Zr3BaO4N2 (space group Cm) by ML-HSE → estimated band gap 3.8 eV
AuGaAlS2O2 (space group Pnnm) by ML-r²SCAN → mean electron effective mass 1.2 m_e